compound & symmetry & case & theory & remark & result \\
\hline
cubic As$_{3}$CaIr & Pm$\bar{3}$m, no. 221 & (100) face & ML-DFT (r2SCAN) & - & E$_{surf}$ 0.38 J/m² \\
interface of In$_{0.25}$Al$_{0.375}$Ga$_{0.375}$As with In$_{0.375}$Al$_{0.625}$As$_{0.75}$P$_{0.25}$, (001) orientation, at the in-plane lattice constant of InP & - & - & ML-HSE06+SOC & this method failed a lab check & band offset VBM(In$_{0.25}$Al$_{0.375}$Ga$_{0.375}$As) − VBM(In$_{0.375}$Al$_{0.625}$As$_{0.75}$P$_{0.25}$) 0.23 eV \\
bismuth selenide monolayer supported on palladium(100) & - & - & ML-r2SCAN+rVV10 with HSE06 band edges & this method failed a lab check & φ$_{Bn}$ -0.47 eV \\
trigonal LuO$_{6}$SiV & P$\bar{3}$1c, no. 163 & - & ML-hybrid DFT (HSE06) & - & estimated electronic band gap 2.89 eV \\
trigonal HSi & P$\bar{3}$m1, no. 164 & - & ML-r2SCAN+rVV10 & - & ΔE$_{f}$ 0.04 eV/atom \\
monolayer WSi2N4 on Re(10-10) & - & - & ML-r2SCAN+rVV10 with HSE06 band edges & this method failed a lab check & φ$_{Bn}$ 0.76 eV \\
monoclinic B$_{2}$Ge$_{2}$O$_{7}$ & C2, no. 5 & - & ML-hybrid DFT (HSE06) & - & high-frequency dielectric constant ε$_{∞}$ 2.47 \\
In0.375Ga0.625As/Si0.125Ge0.875 on GaAs(001) & - & - & ML-HSE06+SOC & this method failed a lab check & band offset CBM(Si$_{0.125}$Ge$_{0.875}$) − CBM(In$_{0.375}$Ga$_{0.625}$As) 0.33 eV \\
silicon aluminum lanthanum oxynitride glass (Al/(Si+Al+La) = 0.07, La/(Si+Al+La) = 0.06, N/(N+O) = 0.29) & - & - & an ML model of a learned potential & - & volumetric mass density 2.83 g/cm³ \\
hexagonal aluminum orthoborate & P6$_{3}$/mmc, no. 194 & (0001) face & ML-DFT (r2SCAN) & - & E$_{vac}$ − E$_{VBM}$ 7.43 eV \\
tetragonal Be$_{3}$Pt$_{2}$Rh & P4/mmm, no. 123 & (110) face & ML-DFT (r2SCAN) & - & vacuum work function 5.09 eV \\
amorphous Hf34Al33La24Nb9 oxide & - & - & ML-r2SCAN+rVV10 & a learned potential made the glass & energy of formation -3.52 eV/atom \\